## CaMoO4 (space group P2_1/c, no. 14)
ML-r²SCAN results
electronic dielectric permittivity ε_el (r2SCAN meta-GGA): 3.19

## β-Al0.25Ga1.75O3/β-Al1.25In0.25Ga0.5O3 on β-Al1.25Ga0.75O3(001)
an ML model of a dielectric-dependent hybrid+SOC results
remark: this method failed a lab check
conduction band discontinuity ΔE_c (positive if higher in β-Al1.25In0.25Ga0.5O3): 0.44 eV

## Th6Te3C2S (space group R-3m)
ML-r²SCAN results
shear modulus G: 48.2 GPa

## a-Si–Sc–Ta–O (19.3 at.% Si, 13 at.% Sc, 2.8 at.% Ta and 65 at.% O)
an ML model of a learned potential results
density (d): 3.19 g/cm3

## a-SiB0.355C1.548N0.323 (ρ = 2.071 g/cm³)
ML-r2SCAN+rVV10 results
remark: a learned potential made the glass
Young's modulus: 157 GPa

## Ca2IrSi2 (space group C2/m)
ML-r²SCAN results
estimated electronic band gap: 0.00 eV

## CsNO2 (space group P3_121, no. 152)
ML-HSE06 results
electronic dielectric constant: 2.30

## TiNbCN(001) surface (space group P4/mmm, no. 123)
ML-r²SCAN results
electron work function: 3.13 eV